Predictions of a model fitted to DFT for possibly hypothetical materials (not calculations)

crystal	space group	theory	elastic constant C11 [GPa]
Ir6MoTi5	Immm	ML-DFT-r2SCAN	397
C4H14P2O7Mn2Ca	P-1	ML-r2SCAN+rVV10	52